1. Cs2UI4Br2 in P-1, Cs migration by the vacancy mechanism, charge: 2, path: the easiest: ML-HSE06 on a learned potential's paths activation energy for migration 0.55 eV